Machine-learning estimates, not calculations

β-Si3N4 (P63/m), substitutional Ca on the Si sublattice paired with substitutional Hf on the Si sublattice by surrogate HSE06 -> binding energy (positive if they attract) (between neutral defects) 0.58 eV
2H-WSe2, Cl on Se's site next to Li on W's site by ML-HSE06 (remark: shallow levels aren't counted) -> transition level above valence band (-2/-3) 1.36 eV
β-Ga2O3, nearest-neighbor pair of sodium in place of one gallium atom and substitutional lithium on the gallium sublattice by ML-predicted HSE06 -> association energy for Li_Ga(-1) + Na_Ga(-2) → Li_Ga–Na_Ga(-3) -0.14 eV
fcc Pt, substitutional H on the Pt sublattice diffusing with a Pt vacancy by ML-predicted r2SCAN -> energy barrier for diffusion (excluding formation) 0.54 eV
In0.5Ga0.5As, with In and Ga in alternate (001) planes (the real alloy is mostly random), interstitial Be beside a W atom occupying an In site by estimated HSE06 (remark: shallow levels aren't counted) -> ε(+2/+1) referenced to the valence band edge 0.36 eV
monoclinic ZrO2, single Re atom replacing Zr immediately neighbouring Si occupying one Zr site by ML-estimated HSE06 -> pair binding energy at total charge +2 0.53 eV
bixbyite Sc2O3, Si at a site normally held by Sc immediately neighbouring a single Zn atom replacing Sc by ML-estimated HSE06 (remark: shallow levels aren't counted) -> distance of the 0/-2 level below the conduction band 0.58 eV
monoclinic HfO2 (P21/c), complex formed by a beryllium substitutional on hafnium and a vanadium interstitial by estimated HSE -> E_bind for neutral defects (energy released on pairing) 7.03 eV